ML-r2SCAN+rVV10 predicts that Al2BaTe4 in Cccm has an elastic constant C44 of 12 GPa.

ML-r2SCAN predicts that Al4Pt4Ti3 in Immm has a net spin moment of 0.00 μB per atom.